Output of a DFT surrogate for materials that may not exist

We ran ML-r2SCAN on orthorhombic Sc8Ga2MoC6 in Cmcm, orthorhombic and found that its electron-phonon resistivity at 300 K is 72 μΩ cm.
When LuLiSn in Cm is calculated with ML-r2SCAN, the electron-phonon resistivity at 300 K is 45.8 μΩ cm.
When monoclinic Sr2CaTh5Zn2Ge5 in Cc, monoclinic is calculated with ML-r2SCAN, the electron-phonon resistivity at 300 K is 164 μΩ cm.
When tetragonal Lu4ZrN5 in I4/m, tetragonal is calculated with ML-r2SCAN, the electron-phonon resistivity at 300 K is 16.6 μΩ cm.
We ran ML-r2SCAN on monoclinic Zr4Si3SnPt16 in C2, monoclinic and found that its electron-phonon resistivity at 300 K is 42.5 μΩ cm.
We ran ML-r2SCAN on orthorhombic HfWAl in Pnma, orthorhombic and found that its electron-phonon resistivity at 300 K is 43.5 μΩ cm.
When orthorhombic Th4InN2 in Cmcm, orthorhombic is calculated with ML-r2SCAN, the electron-phonon resistivity at 300 K is 64 μΩ cm.
We ran ML-r2SCAN on tetragonal Sc4Nb3VC6 in P422, tetragonal and found that its electron-phonon resistivity at 300 K is 73 μΩ cm.